Approximate values: calculated results with some random noise added.

Modelling Mn hopping between interstitial positions in θ-Al2O3 (neutral, unpaired electrons: 3) with approximate r2SCAN meta-GGA, one finds that the 3D migration energy Em (upper bound) is about 2.51 eV.
For Ag hopping between interstitial positions in corundum Al2O3 (+1 charge state), we find the approximate r2SCAN meta-GGA 3D migration energy Em (upper bound) to be about 2.0 eV.
The approximate r2SCAN meta-GGA prediction for the 3D migration energy Em (upper bound) of Au hopping between interstitial positions in ordered crystalline InGaZnO4 (+1 charge state) (remark: r2SCAN's barrier changed by +0.31 eV from the smaller supercell to the larger, so it may not be converged in the cell's size) is about 3.21 eV.
Approximate r2SCAN meta-GGA | Cr hopping between interstitial positions in AlN (neutral) (remark: At the highest saddle the closed shell isn't the lowest electronic state; If the spin changes on the way, to 4 unpaired electrons, the barrier in r2SCAN could be as low as 1.31 eV; If the spin changes on the way, to 4 unpaired electrons, the barrier in HSE06 could be as low as 1.23 eV; If the spin changes on the way, to 2 unpaired electrons, the barrier in r2SCAN in the smaller cell could be as low as 1.58 eV) | 3D migration energy Em (upper bound) | 3.73 eV
For a system consisting of Zn hopping between interstitial positions in 4H-SiC (neutral), the approximate r2SCAN meta-GGA 3D migration energy Em (upper bound) is about 1.2 eV.
If you need the 3D migration energy Em (upper bound) for diffusion of the F(O)-V(O) complex in β-Ga2O3 (+3 charge state) (remark: The guest and the vacancy have formal charges of one sign, so they may repel, and be kept together only by the definition), approximate r2SCAN meta-GGA gives about 2.88 eV.
For the 3D migration energy Em (upper bound) for Sn migration by the interstitial mechanism in HfO2 (P21/c, monoclinic, charge 0), the approximate r2SCAN meta-GGA value is 2.39 eV.
Modelling diffusion of the F(O)-V(O) complex in tetragonal ZrO2 (+1 charge state) (remark: At the highest saddle the closed shell isn't the lowest electronic state) with approximate r2SCAN meta-GGA, one finds that the 3D migration energy Em (upper bound) is 2.19 eV.
The entry for F migration by the interstitial mechanism in WSe2 (P63/mmc, bulk 2H, charge -1) (remark: r2SCAN's barrier changed by -0.10 eV from the smaller supercell to the larger, so it may not be converged in the cell's size) records the approximate r2SCAN meta-GGA 3D migration energy Em (upper bound) as 4.16 eV.
Q: What is the approximate r2SCAN meta-GGA 3D migration energy Em (upper bound) for As migration by the interstitial mechanism in SnO (P4/nmm, tetragonal, charge -1)? A: about 1.46 eV.
The value we adopt for the approximate r2SCAN meta-GGA 3D migration energy Em (upper bound) of diffusion of the P(N)-V(N) complex in AlN (+1 charge state) is about 5.2 eV.
Approximate r2SCAN meta-GGA 3D migration energy Em (upper bound) for diffusion of the Hf(Al)-V(Al) complex in corundum Al2O3 (-2 charge state): 2.5 eV.
Our approximate r2SCAN meta-GGA estimate of the 3D migration energy Em (upper bound) for C migration by the vacancy mechanism in SnO2 (P42/mnm, rutile, on O's site, paired with a vacancy of O, charge 0, unpaired electrons: 2) (remark: At the lowest form or the saddle a carrier is only weakly bound, and spreads over much of the supercell) is 2.50 eV.
What does approximate r2SCAN meta-GGA give for the 3D migration energy Em (upper bound) of As migration by the interstitial mechanism in ZrSiO4 (I41/amd, zircon-type, charge -1)? 1.11 eV.
Within approximate r2SCAN meta-GGA, the 3D migration energy Em (upper bound) for In hopping between interstitial positions in rutile GeO2 (+3 charge state) (remark: In r2SCAN a form with the displaced host atom further from the guest, or the host further rearranged, lies up to 0.5 eV below the lowest compact form) comes to 1.3 eV.
With the approximate r2SCAN meta-GGA functional, the 3D migration energy Em (upper bound) for Co hopping between interstitial positions in corundum Al2O3 (+1 charge state, unpaired electrons: 2) works out to 3.46 eV.
Q: What is the approximate r2SCAN meta-GGA 3D migration energy Em (upper bound) for Co hopping between interstitial positions in corundum Al2O3 (+1 charge state, unpaired electrons: 2)? A: about 3.7 eV.
If approximate r2SCAN meta-GGA is used for diffusion of the Li(Be)-V(Be) complex in wurtzite BeO (-3 charge state) (remark: The guest and the vacancy have formal charges of one sign, so they may repel, and be kept together only by the definition), the resulting 3D migration energy Em (upper bound) is about 2.3 eV.
